Estimates for ideal, clean interfaces

## P6/mmm CoSn(20-21) on R-3c GaF3(01-12)
surrogate r2SCAN+rVV10 results
remark: this method failed a lab check: work of separation
ideal work of separation (W_sep): 0.59 J m-2

## film of praseodymium(III) oxide (0001) [P-3m1] on zinc pyrovanadate (110) [C2/m]
surrogate r2SCAN+rVV10 results
ideal work of separation (W_sep): 1.5 J m-2

## film of lithium zinc nitride (100) [F-43m] on AgCd2GaS4 (100) [Pmn2_1]
surrogate r2SCAN+rVV10 results
ideal work of separation (W_sep): 0.82 J m-2

## P6222 NbSi2(10-10) on Fm-3m TiC(100)
surrogate r2SCAN+rVV10 results
ideal work of separation (W_sep): 2.64 J m-2